Estimates, from a fitted model

ML-estimated C12 [gigapascals]:
Sr₅Nb₂P₂O₁₅ | 51
BiAu | 74
Mo3Sn6.5Te0.5 | 68
Ca₀.₁₂Mg₀.₁Al₁.₉₈Si₃Mn₂.₃₃Fe₀.₄₇O₁₂ | 110
CSe | 4.82
Ta₀.₇₆Re₀.₂₄ | 174
C₀.₈Cd₀.₂O | 20.5
Co₀.₉₆Sn₀.₀₄ (Fm-3m) | 155
Mn₂SbW (Fm-3m) | 92
Al0.8Co5.688Ni0.632W0.88 | 167
SrLu2Cd2 | 31.0
NiCoPt | 160
Sr₀.₉₄Ca₀.₀₆O | 48.2
Cs₂AgBiBr₅.₉₄Cl₀.₀₆ | 18.4
GdZn₂Co₅ | 94
CdSb₂ | 28.9
Sn₀.₉Ge₀.₁ | 38.0
InS0.8415Se0.1485 | 28.5
SrAs | 30.6